Estimated by a model fitted to DFT

Task: estimate the ML-HSE06 result for one Sc atom in place of a host Hf atom and Na substituting for Hf side by side in monoclinic HfO2 (remark: shallow levels aren't counted).
Answer: E(-2/-4) − E_VBM 2.03 eV

Task: estimate the surrogate HSE06 result for an Y atom occupying a Zr site paired with interstitial Fe in monoclinic ZrO2 (remark: shallow levels aren't counted).
Answer: transition level above valence band (+2/+1) 1.88 eV

Q: What does surrogate HSE06 give for one Te atom in place of a host As atom immediately neighbouring Re substituting for Ga in zinc-blende GaAs [F-43m] (remark: shallow levels aren't counted)?
A: The +2/+1 level, VBM-referenced is 0.18 eV.

Task: estimate the ML-predicted HSE06 result for Se on O's site next to interstitial Co in bixbyite In2O3 [Ia-3] (remark: shallow levels aren't counted).
Answer: +5/+4 charge-state transition energy above the VBM 0.46 eV

Q: What does ML-predicted HSE06 give for interstitial C next to interstitial H in beta-Si3N4 [P63/m] (remark: shallow levels aren't counted)?
A: The ε(+3/+2) referenced to the valence band edge is 0.12 eV.

Task: estimate the ML-hybrid DFT (HSE06) result for vanadium replacing Si neighboring Mn replacing Si in 4H-carborundum [P63mc, hexagonal] (remark: shallow levels aren't counted).
Answer: (+/0) defect level above the top of the valence band 0.81 eV

Task: estimate the surrogate HSE06 result for Ca on Ge's site next to Zn on Ge's site in rutile GeO2 (remark: shallow levels aren't counted).
Answer: transition level above valence band (-3/-4) 2.63 eV

Task: estimate the ML-HSE06 result for interstitial sodium paired with an oxygen interstitial in α-quartz SiO2 (remark: shallow levels aren't counted).
Answer: thermodynamic charge transition level (0/-1) from the valence band 3.26 eV

Q: What does ML-estimated HSE06 give for As at a site normally held by Zr and a single As atom replacing Zr side by side in Hf0.5Zr0.5O2 in hafnia's polar orthorhombic form, with Hf and Zr in alternate (001) planes (remark: shallow levels aren't counted)?
A: The +2/0 level relative to the VBM is 3.31 eV.

Q: What does ML-predicted HSE06 give for I on S's site next to Ti on Mo's site in molybdenite (MoS2) [P63/mmc] (remark: shallow levels aren't counted)?
A: The location of ε(0/-1) above the valence band edge is 0.19 eV.

Task: estimate the surrogate HSE06 result for P at a site normally held by Al and B on the Al sublattice on neighbouring sites in wurtzite AlN (remark: shallow levels aren't counted).
Answer: 0/-2 charge-state transition energy above the VBM 4.93 eV

Task: estimate the ML-predicted HSE06 result for an extra Co atom between lattice sites adjacent to one N atom in an interstitial position in hafnon, HfSiO4 (remark: shallow levels aren't counted).
Answer: energy of the +4/+3 transition above the valence band top 0.93 eV

Q: What does ML-predicted HSE06 give for one O atom in an interstitial position paired with Sr at a site normally held by Ga at nearest-neighbour distance in wurtzite GaN [P63mc] (remark: shallow levels aren't counted)?
A: The position of the +1/0 level above the VBM is 0.53 eV.

Q: What does estimated HSE06 give for the Si interstitial adjacent to one Pt atom in place of a host Si atom in diamond cubic Si (remark: shallow levels aren't counted)?
A: The ε(+1/0) above the valence band maximum is 0.42 eV.

Task: estimate the surrogate HSE06 result for Mo occupying one Ga site with the Be_Ga substitutional defect as its nearest neighbour in monoclinic Ga2O3 (remark: shallow levels aren't counted).
Answer: thermodynamic charge transition level (+2/+1) from the valence band 1.79 eV

Task: estimate the estimated HSE06 result for the Sr_Al-Zn_Al complex in α-Al2O3 (remark: shallow levels aren't counted).
Answer: +1/0 thermodynamic level (from VBM) 0.76 eV